Estimates for ideal, clean interfaces

Within ML-r2SCAN+rVV10, a fcc Cu(111)/hexagonal BaAgP(10-10) junction (remark: this method failed a lab check: work of separation) is found to have an interface separation energy of 1.17 J m⁻².